Estimates for ideal, clean interfaces

{"compound": "Imma MgB7(001)/P-3m1 Ba5Nb4O15(0001) interface", "method": "estimated r²SCAN+rVV10", "ideal work of separation (W_sep) [J m-2]": 1.25}
{"compound": "Cmcm MgTi2O5(001)/Fm-3m Mg2Sn(110) interface", "method": "estimated r²SCAN+rVV10", "ideal work of separation (W_sep) [J m-2]": 1.36}
{"compound": "Pt3Sn(111) coating on GeO2(101) (rutile type)", "method": "estimated r²SCAN+rVV10", "remark": "this method failed a lab check: a work of adhesion's change between two substrates", "separation work [J m-2]": 1.37}
{"compound": "F-43m YNiSb(110)/R-3m RbSmO2(10-14) interface", "method": "estimated r²SCAN+rVV10", "ideal work of separation (W_sep) [J m-2]": 0.98}
{"compound": "P4/mmm FePd(101)/Pm-3m HfIr3(100) interface", "method": "estimated r²SCAN+rVV10", "ideal work of separation (W_sep) [J m-2]": 4.31}
{"compound": "Fd-3m YPt2(111)/Fd-3m YRh2(111) interface", "method": "estimated r²SCAN+rVV10", "ideal work of separation (W_sep) [J m-2]": 4.4}
{"compound": "Pbcn FeAl3Si2(001)/Fddd TiSi2(010) interface", "method": "estimated r²SCAN+rVV10", "ideal work of separation (W_sep) [J m-2]": 2.98}
{"compound": "P4/mcc TaTe4(100) on I4/mmm CaO2(001)", "method": "estimated r²SCAN+rVV10", "remark": "this method failed a lab check: work of separation", "ideal work of separation (W_sep) [J m-2]": 0.35}